{"compound": "Cs4TlGe7Ti4Nb7O42", "space_group": "P1, triclinic", "method": "ML-r2SCANh", "ε_s": 14.9}
{"compound": "β-Ga2O3/β-Al0.25In0.5Ga1.25O3 interface on β-In0.5Ga1.5O3(−201)", "method": "an ML model of a dielectric-dependent hybrid+SOC", "remark": "this method failed a lab check", "barrier height for holes going from β-Ga2O3 to β-Al0.25In0.5Ga1.25O3 [eV]": -0.19}
{"compound": "trirutile ZnTa2O6", "system": "N at the O position (N_O)", "method": "ML-HSE06 hybrid DFT", "remark": "further charges may be stable", "transition level ε(0/-1) measured from the VBM [eV]": 1.38}
{"compound": "a-Si33.3Sr5.4O39.8N21.4", "method": "an ML model of a learned potential", "mass density (ρ) [g/cm^3]": 2.89}
{"compound": "Rh3BiTe", "space_group": "Pmc21, orthorhombic", "method": "ML-r2SCAN meta-GGA", "estimated E_gap [eV]": 0.00}
{"compound": "amorphous La46Y40Sr14 oxide", "method": "ML-r2SCAN meta-GGA", "remark": "a learned potential made the glass", "static dielectric constant ε_0": 21.0}
{"compound": "Sr5Sc3", "space_group": "I4/mcm, tetragonal", "method": "ML-r2SCAN meta-GGA", "electrical resistivity at 300 K [uOhm cm]": 105}
{"compound": "ErGa3/AlN(10-10)", "method": "ML-r2SCAN with HSE06 band edges", "remark": "this method failed a lab check; 4f levels left out", "n-type Schottky barrier [eV]": 2.35}
{"compound": "BaSc2OsSi", "space_group": "P4/nmm, tetragonal", "method": "ML-r2SCAN meta-GGA", "incompressibility [GPa]": 47.2}
{"compound": "CaF2", "space_group": "Fm-3m, cubic", "system": "K at the Ca position (K_Ca)", "method": "ML-HSE06 hybrid DFT", "remark": "further charges may be stable", "transition level ε(0/-1) measured from the VBM [eV]": 1.12}
{"compound": "(100) Ca(SeCN)2 surface", "space_group": "C2/c, monoclinic", "method": "ML-r2SCAN meta-GGA", "E_vac − E_VBM [eV]": 6.58}
{"compound": "ScGaAl", "space_group": "P-62m", "method": "ML-r2SCAN meta-GGA", "remark": "without LO-TO splitting", "top zone-centre optical mode [1/cm]": 326}
{"compound": "NaTaO3/Ba0.5Pb0.5Hf0.25Ge0.75O3 interface on KTaO3(001)", "method": "an ML model of a dielectric-dependent hybrid+SOC", "remark": "this method failed a lab check", "barrier height for holes going from NaTaO3 to Ba0.5Pb0.5Hf0.25Ge0.75O3 [eV]": -0.69}
{"compound": "amorphous Nb80Zr10Si10 oxynitride with 50% N", "method": "ML-r2SCAN+rVV10", "remark": "a learned potential made the glass", "mass density (ρ) [g/cm^3]": 4.97}
{"compound": "SrCu6Mo3O14", "space_group": "I422", "system": "neutral O vacancy, O-rich", "method": "ML-r2SCAN meta-GGA", "defect formation enthalpy ΔH_f [eV]": 3.32}
{"compound": "monolayer Sb2Te3 on Cu3Au(111)", "method": "ML-r2SCAN+rVV10 with HSE06 band edges", "remark": "this method failed a lab check", "n-type Schottky barrier [eV]": -0.26}